{"compound": "amorphous silicon magnesium oxynitride (Mg/(Si+Mg) = 0.17, N/(N+O) = 0.37)", "method": "ML-r2SCAN", "remark": "a learned potential made the glass", "per-atom formation energy [eV/atom]": -2.1}
{"compound": "amorphous Se58Ta22Y20 oxide", "method": "ML-r2SCAN", "remark": "a learned potential made the glass", "per-atom formation energy [eV/atom]": -2.2}
{"compound": "amorphous Si0.61Sr0.39O1.61", "method": "ML-r2SCAN", "remark": "a learned potential made the glass", "per-atom formation energy [eV/atom]": -3.1}
{"compound": "amorphous S0.58Te0.25Si0.11As0.06", "method": "ML-r2SCAN+D3", "remark": "a learned potential made the glass", "per-atom formation energy [eV/atom]": -0.2}
{"compound": "amorphous Si21As16Se44S19", "method": "ML-r2SCAN+D3", "remark": "a learned potential made the glass", "per-atom formation energy [eV/atom]": -0.3}
{"compound": "amorphous silicon strontium magnesium titanium oxynitride (Sr/(Si+Sr+Mg+Ti) = 0.32, Mg/(Si+Sr+Mg+Ti) = 0.26, Ti/(Si+Sr+Mg+Ti) = 0.05, N/(N+O) = 0.34)", "method": "ML-r2SCAN", "remark": "a learned potential made the glass", "per-atom formation energy [eV/atom]": -2.4}
{"compound": "amorphous Se0.49Ga0.23As0.17Ge0.11", "method": "ML-r2SCAN+D3", "remark": "a learned potential made the glass", "per-atom formation energy [eV/atom]": -0.3}
{"compound": "amorphous S0.48Ge0.41As0.11", "method": "ML-r2SCAN+D3", "remark": "a learned potential made the glass", "per-atom formation energy [eV/atom]": -0.1}
{"compound": "amorphous Y0.45Al0.28Si0.27O1.64", "method": "ML-r2SCAN", "remark": "a learned potential made the glass", "per-atom formation energy [eV/atom]": -3.4}
{"compound": "amorphous Sb89Ti9Y2 oxide", "method": "ML-r2SCAN", "remark": "a learned potential made the glass", "per-atom formation energy [eV/atom]": -1.9}
{"compound": "amorphous silicon lanthanum strontium yttrium oxynitride (La/(Si+La+Sr+Y) = 0.41, Sr/(Si+La+Sr+Y) = 0.1, Y/(Si+La+Sr+Y) = 0.05, N/(N+O) = 0.15)", "method": "ML-r2SCAN", "remark": "a learned potential made the glass", "per-atom formation energy [eV/atom]": -3.1}
{"compound": "amorphous Te0.63S0.2Sb0.13Si0.04", "method": "ML-r2SCAN+D3", "remark": "a learned potential made the glass", "per-atom formation energy [eV/atom]": 0.0}
{"compound": "amorphous Si0.67Y0.33O1.83", "method": "ML-r2SCAN", "remark": "a learned potential made the glass", "per-atom formation energy [eV/atom]": -3.2}
{"compound": "amorphous Se0.56As0.22Sb0.16Te0.06", "method": "ML-r2SCAN+D3", "remark": "a learned potential made the glass", "per-atom formation energy [eV/atom]": -0.1}
{"compound": "amorphous Al53Y25Si22 oxide", "method": "ML-r2SCAN", "remark": "a learned potential made the glass", "per-atom formation energy [eV/atom]": -3.3}
{"compound": "amorphous Ge24Sb22Te23Se31", "method": "ML-r2SCAN+D3", "remark": "a learned potential made the glass", "per-atom formation energy [eV/atom]": -0.1}
{"compound": "amorphous tellurium yttrium oxynitride (Y/(Te+Y) = 0.23, N/(N+O) = 0.05)", "method": "ML-r2SCAN", "remark": "a learned potential made the glass", "per-atom formation energy [eV/atom]": -1.8}
{"compound": "amorphous Ge8Si7Te85", "method": "ML-r2SCAN+D3", "remark": "a learned potential made the glass", "per-atom formation energy [eV/atom]": 0.1}
{"compound": "amorphous silicon yttrium titanium oxynitride (Y/(Si+Y+Ti) = 0.35, Ti/(Si+Y+Ti) = 0.17, N/(N+O) = 0.14)", "method": "ML-r2SCAN", "remark": "a learned potential made the glass", "per-atom formation energy [eV/atom]": -3.0}
{"compound": "amorphous As0.35Se0.34Te0.21Sb0.1", "method": "ML-r2SCAN+D3", "remark": "a learned potential made the glass", "per-atom formation energy [eV/atom]": 0.0}
{"compound": "amorphous Te0.58Ga0.42", "method": "ML-r2SCAN+D3", "remark": "a learned potential made the glass", "per-atom formation energy [eV/atom]": -0.3}
{"compound": "amorphous Si0.5Al0.31Ta0.19O1.94", "method": "ML-r2SCAN", "remark": "a learned potential made the glass", "per-atom formation energy [eV/atom]": -3.0}
{"compound": "amorphous S39Y34Ta27 oxynitride with 40% N", "method": "ML-r2SCAN", "remark": "a learned potential made the glass", "per-atom formation energy [eV/atom]": -2.2}
{"compound": "amorphous S0.76Sb0.15Si0.09", "method": "ML-r2SCAN+D3", "remark": "a learned potential made the glass", "per-atom formation energy [eV/atom]": -0.2}